Predictions of a model fitted to DFT for real and hypothetical materials (not calculations):

When Sr16Hf3Nb21Cu8Sb32 (space group P-4m2) is calculated with ML-r2SCAN, the rms band velocity at the Fermi level is 3.18 ×10⁵ m/s.
We ran ML-r2SCAN+rVV10 on Sr2YS3 (space group P-3m1) and found that its rms band velocity at the Fermi level is 6.44 ×10⁵ m/s.
When Ca2Pt6ZnB (space group R-3m) is calculated with ML-r2SCAN, the rms band velocity at the Fermi level is 5.41 ×10⁵ m/s.
When Ta3NiGe3 (space group Imm2) is calculated with ML-r2SCAN, the rms band velocity at the Fermi level is 3.42 ×10⁵ m/s.
When Si2Sb2Te (space group P2/c) is calculated with ML-r2SCAN+rVV10, the rms band velocity at the Fermi level is 5.10 ×10⁵ m/s.
When Mg8Pt2Ag (space group C2/m) is calculated with ML-r2SCAN, the rms band velocity at the Fermi level is 8.7 ×10⁵ m/s.
When Ti2As (space group Pnma) is calculated with ML-r2SCAN, the rms band velocity at the Fermi level is 2.35 ×10⁵ m/s.
When Sc2PdTi (space group P4/mmm) is calculated with ML-r2SCAN, the rms band velocity at the Fermi level is 2.99 ×10⁵ m/s.
We ran ML-r2SCAN on Zr3AlN2 (space group P63/mmc) and found that its rms band velocity at the Fermi level is 3.49 ×10⁵ m/s.
We ran ML-r2SCAN on Mn4PtZn5 (space group P4/mmm) and found that its rms band velocity at the Fermi level is 4.77 ×10⁵ m/s.
We ran ML-r2SCAN on GeIr3Pt8O24 (space group P3m1) and found that its rms band velocity at the Fermi level is 1.34 ×10⁵ m/s.
We ran ML-r2SCAN on Ba10Sc10MnAs14 (space group P3m1) and found that its rms band velocity at the Fermi level is 2.16 ×10⁵ m/s.
When La6AsTe5 (space group C2/m) is calculated with ML-r2SCAN+rVV10, the rms band velocity at the Fermi level is 5.10 ×10⁵ m/s.
When Sr2NiCu3Ga2 (space group P-4m2) is calculated with ML-r2SCAN, the rms band velocity at the Fermi level is 5.77 ×10⁵ m/s.
We ran ML-r2SCAN on Hf5AlTe2 (space group P4/mmm) and found that its rms band velocity at the Fermi level is 4.12 ×10⁵ m/s.
When Pd2Pt2Pb (space group C2/m) is calculated with ML-r2SCAN, the rms band velocity at the Fermi level is 4.55 ×10⁵ m/s.